Compound	Space group	System	Method	Remark	Result
scheelite-structured strontium molybdate (001)–bismuth (0001) interface	-	-	ML-r2SCAN+rVV10 with HSE06 band edges	-	electron Schottky barrier 1.10 eV
VCoSi/cadmium telluride (001) interface	-	-	ML-r2SCAN with HSE06 band edges	this method failed a lab check	electron Schottky barrier 0.48 eV
Zn0.125Cd0.8125Mg0.0625Te/CdTe0.625S0.375 heterojunction (substrate: CdTe(001))	-	-	ML-HSE06 + SOC	this method failed a lab check	Ec(CdS0.375Te0.625) - Ec(Zn0.125Cd0.8125Mg0.0625Te) -0.41 eV
monolayer MoSe2 on ZrSiS	-	-	ML-r2SCAN+rVV10 with HSE06 band edges	this method failed a lab check	electron Schottky barrier 1.06 eV
amorphous hafnium silicate–IrCo interface	-	-	ML-DFT-r2SCAN	a learned potential made the glass; this method failed a lab check	effective work function (EWF) 4.93 eV
amorphous Pd14Ga15Se57Te14	-	-	ML-r2SCAN+D3	a learned potential made the glass	ΔEf -0.37 eV atom⁻¹
Re3B4	P63/mmc	-	ML-DFT-PBEsol	-	ρ(300 K) 11.6 μΩ-cm
tin(IV) sulfide	Pa-3, #205	sulfur vacancy hopping, path: the easiest	ML-r2SCAN on a learned potential's paths	-	Em 0.73 eV
tin	I4/mmm, #139	dilute solid solution of scandium	ML-DFT-r2SCAN	-	heat of solution with respect to the pure elemental solute -0.66 eV
TiCu2	I4/mmm	-	ML-DFT-r2SCAN	-	plasma frequency ωp 2.78 eV
amorphous Si65As14Te21	-	-	ML-r2SCAN+rVV10	a learned potential made the glass	mass density 3.70 g/cm^3
SrRh3Mg2(112) surface	Pmma, #51	-	ML-DFT-PBEsol	-	specific surface energy 1.28 J m⁻²